Neural-network predictions.

We ran ML-r2SCAN+rVV10 shifted to the HSE06 gap on monoclinic Rb₃Lu₂ScSe₆ (space group C2/c, No. 15) and found that its birefringence at 589 nm is 0.17.